A fitted model's guesses for known or invented materials (not first-principles results)

| Compound | Space group | System | Theory | Remark | Result |
|---|---|---|---|---|---|
| Na₃LiHf₂S₆ | C2/m, monoclinic | phosphorus at the sulfur position (P_S) | an ML model of the study of a defect (r2SCAN, against HSE06's band edges) | further charges may be stable | defect formation energy at mid-gap under the most favorable growth conditions 1.32 eV |
| Ba₃Mg₄Pb₉S₁₆ | P1̄, triclinic | lead vacancy (V_Pb), at the chemical potential limit most favorable to the defect | ML-r2SCAN with HSE06 band edges | further charges may be stable | defect formation energy E^f for a mid-gap Fermi level 0.02 eV |
| Hf₃TiCd₈S₁₆ | P2₁/c, monoclinic | cadmium self-interstitial (Cdᵢ), at the chemical potential limit most favorable to the defect | ML-r2SCAN+rVV10 with HSE06 band edges | further charges may be stable | defect formation energy E^f for a mid-gap Fermi level 0.12 eV |
| Ag₂S₃ | Fdd2, orthorhombic | silicon at the sulfur position (Si_S) | an ML model of the study of a defect (r2SCAN+rVV10, against HSE06's band edges) | further charges may be stable | defect formation energy at mid-gap under the most favorable growth conditions 2.45 eV |
| Li₂ZnSiS₄ | Pmn2₁, orthorhombic | lithium vacancy (V_Li), at the chemical potential limit most favorable to the defect | ML-r2SCAN with HSE06 band edges | further charges may be stable | defect formation energy E^f for a mid-gap Fermi level 0.05 eV |
| ordered Sn₀.₇₅Ge₀.₂₅O₂ | Immm, orthorhombic | chlorine at the oxygen position (Cl_O), at the chemical potential limit most favorable to the defect | ML-r2SCAN with HSE06 band edges | further charges may be stable | defect formation energy E^f for a mid-gap Fermi level 1.17 eV |
| ordered Ga₀.₇₅Al₀.₂₅As | P4̄3m, cubic | manganese at the gallium position (Mn_Ga) | an ML model of the study of a defect (r2SCAN, against HSE06's band edges) | further charges may be stable | defect formation energy at mid-gap under the most favorable growth conditions 0.41 eV |
| CoAs₃ | Im3̄, cubic | interstitial carbon (Cᵢ) | an ML model of the study of a defect (r2SCAN, against HSE06's band edges) | further charges may be stable | defect formation energy at mid-gap under the most favorable growth conditions 4.25 eV |
| LiCdAlP₂ | I2₁2₁2₁, orthorhombic | lithium self-interstitial (Liᵢ), at the chemical potential limit most favorable to the defect | ML-r2SCAN+rVV10 with HSE06 band edges | further charges may be stable | defect formation energy E^f for a mid-gap Fermi level 0.61 eV |
| GaOCl | P2₁/c, monoclinic | tellurium at the chlorine position (Te_Cl), at the chemical potential limit most favorable to the defect | ML-r2SCAN with HSE06 band edges | further charges may be stable | defect formation energy E^f for a mid-gap Fermi level 1.52 eV |
| ordered Cd₀.₂₅Zn₀.₇₅Te | P4̄3m, cubic | nitrogen at the tellurium position (N_Te), at the chemical potential limit most favorable to the defect | ML-r2SCAN with HSE06 band edges | further charges may be stable | defect formation energy E^f for a mid-gap Fermi level 1.91 eV |
| CdP2 | P43212 | Ho on Cd's site | an ML model of the study of a defect (r2SCAN, against HSE06's band edges) | further charges may be stable | defect formation energy at mid-gap under the most favorable growth conditions 1.62 eV |